{"compound": "Li4Y3HfGe7", "space_group": "Immm", "method": "ML-r²SCAN", "electron-phonon resistivity at 300 K [micro-ohm cm]": 48}
{"compound": "C3SiTi4", "space_group": "P-62m, #189", "method": "ML-r²SCAN", "electron-phonon resistivity at 300 K [micro-ohm cm]": 21}
{"compound": "Na2LiBRh2", "space_group": "P3", "method": "ML-r²SCAN", "electron-phonon resistivity at 300 K [micro-ohm cm]": 15}
{"compound": "Ir4Sn4Sr3", "space_group": "I-43m, #217", "method": "ML-r²SCAN", "electron-phonon resistivity at 300 K [micro-ohm cm]": 129}